{"compound": "NiCuGa6", "space_group": "P-6m2, no. 187", "method": "ML-r2SCAN", "solar absorptance of an opaque sample [%]": 25.2}